Estimated by a model fitted to DFT

Calculations on a nearest-neighbor pair of an iron atom at an interstitial site and interstitial iron in 3C-SiC (space group F-43m) with ML-estimated HSE06 yield an energy gain upon Fe_i(0) + Fe_i(+1) → Fe_i–Fe_i(+1) of 0.68 eV.